Surrogate-model predictions

trigonal lanthanum oxide (0001)/cadmium fluoride (111) interface | ML-r²SCAN+rVV10 | work of separation: 1.3 J/m²
titanium dioxide (112) (I41/amd)/Bi2GeO5(100) interface | ML-r²SCAN+rVV10 | work of separation: 1.3 J/m²
Pt(001) on NiGe(011) (MnP structure) | ML-r²SCAN+rVV10 (remark: this method has passed no lab check, and failed one on pairs that react) | work of separation: 3.7 J/m²
LaCu2(10-11)/titanium monosilicide (001) interface | ML-r²SCAN+rVV10 | work of separation: 2.4 J/m²
TiW(110) [bcc (110)]/HgCdTe2(112) [zincblende (110)] interface | ML-r²SCAN+rVV10 (remark: this method failed a lab check: work of separation) | work of separation: 2.3 J/m²
Cmcm CaSO4(100) on I-42d AgInSe2(101) | ML-r²SCAN+rVV10 | work of separation: 0.3 J/m²
P-6m2 WC(10-11) on I4/mmm Sr3Ti2O7(001) | ML-r²SCAN+rVV10 (remark: this method failed a lab check: work of separation) | work of separation: 2.2 J/m²
LiTl(110)/osmium monosilicide (100) interface | ML-r²SCAN+rVV10 (remark: this method failed a lab check: work of separation) | work of separation: 2.4 J/m²
P21/c La2SiO5(100) on R-3 BaSnF6(10-10) | ML-r²SCAN+rVV10 | work of separation: 0.5 J/m²
zirconium ditelluride (0001)/lanthanum dihydride (111) interface | ML-r²SCAN+rVV10 | work of separation: 1.7 J/m²
thorium monotelluride (110)/calcium selenide (100) interface | ML-r²SCAN+rVV10 (remark: this method failed a lab check: work of separation) | work of separation: 0.6 J/m²
palladium(100)/MgPSe3(0001) interface | ML-r²SCAN+rVV10 (remark: this method failed a lab check: work of separation) | work of separation: 1.4 J/m²